# Estimates from a network trained on simulations for real and hypothetical materials (not first-principles results)

crystal	theory	remark	result
β-Al0.75Ga1.25O3/β-Al1.5Ga0.5O3 on β-Al0.25In0.25Ga1.5O3(010)	an ML model of a dielectric-dependent hybrid + SOC	this method failed a lab check	valence band offset E<sub>v</sub>(β-Al<sub>0.75</sub>Ga<sub>1.25</sub>O<sub>3</sub>) − E<sub>v</sub>(β-Al<sub>1.5</sub>Ga<sub>0.5</sub>O<sub>3</sub>) 0.17 eV
KTaO3/Y0.5Bi0.5ScO3 on PbTiO3(001)	an ML model of a dielectric-dependent hybrid + SOC	this method failed a lab check	valence band offset E<sub>v</sub>(KTaO<sub>3</sub>) − E<sub>v</sub>(Y<sub>0.5</sub>Bi<sub>0.5</sub>ScO<sub>3</sub>) -1.13 eV
β-Ga<sub>2</sub>O<sub>3</sub>/β-AlGaO<sub>3</sub>, coherently strained to (010)-oriented β-Al<sub>0.25</sub>In<sub>0.25</sub>Ga<sub>1.5</sub>O<sub>3</sub>	an ML model of a dielectric-dependent hybrid + SOC	this method failed a lab check	valence band offset E<sub>v</sub>(β-Ga<sub>2</sub>O<sub>3</sub>) − E<sub>v</sub>(β-AlGaO<sub>3</sub>) 0.01 eV
junction between BiSc₀.₅Al₀.₅O₃ and Pb₀.₅Sr₀.₅HfO₃ on a (001) SrSnO₃ substrate	an ML model of a dielectric-dependent hybrid + SOC	this method failed a lab check	valence band offset E<sub>v</sub>(BiAl<sub>0.5</sub>Sc<sub>0.5</sub>O<sub>3</sub>) − E<sub>v</sub>(Sr<sub>0.5</sub>Pb<sub>0.5</sub>HfO<sub>3</sub>) -0.27 eV